ML estimates for real and hypothetical materials (not simulated directly):

With ML-r²SCAN+rVV10, we obtain for IrBi2 in C2/m, No. 12 a bulk elastic modulus of 60 GPa.
Calculations on Pd2AuGa4 in R-3m, No. 166 with ML-DFT-r2SCAN yield a bulk elastic modulus of 112 GPa.
Calculations on Ti3RhRu2In2Al in P4/mmm with ML-DFT-r2SCAN yield a bulk elastic modulus of 162 GPa.
With ML-DFT-r2SCAN, we obtain for Sr2Na2In in C2/c, No. 15 a bulk elastic modulus of 15.9 GPa.
With ML-DFT-r2SCAN, we obtain for Sr6Zr3In16Ga3 in P4/nmm, No. 129 a bulk elastic modulus of 49.7 GPa.
Calculations on Y10Mg3Mn6Ga2 in P2/m, No. 10 with ML-DFT-r2SCAN yield a bulk elastic modulus of 49.8 GPa.
With ML-DFT-r2SCAN, we obtain for Pt4RuZn3 in Pmmm, No. 47 a bulk elastic modulus of 215 GPa.
With ML-DFT-r2SCAN, we obtain for TeWSO7 in Pmn21, No. 31 a bulk elastic modulus of 41.6 GPa.
Calculations on ZrMn2BC in Cmcm, No. 63 with ML-DFT-r2SCAN yield a bulk elastic modulus of 186 GPa.
With ML-DFT-r2SCAN, we obtain for HoCo12C6 in R-3m, No. 166 a bulk elastic modulus of 240 GPa.
Calculations on Cd2InBi5 in Cm, No. 8 with ML-r²SCAN+rVV10 yield a bulk elastic modulus of 40.0 GPa.
With ML-DFT-r2SCAN, we obtain for BaK2Au8Sn3 in Pnnm a bulk elastic modulus of 58 GPa.
With ML-DFT-r2SCAN, we obtain for Tb2PbN in P63/mmc, No. 194 a bulk elastic modulus of 93 GPa.
Calculations on Hf3Nb5AlPd5 in P4/mmm, No. 123 with ML-DFT-r2SCAN yield a bulk elastic modulus of 170 GPa.
With ML-DFT-r2SCAN, we obtain for Ge3N4 in Fd-3m, No. 227 a bulk elastic modulus of 250 GPa.
Calculations on YNi4Ge in Cmmm, No. 65 with ML-DFT-r2SCAN yield a bulk elastic modulus of 162 GPa.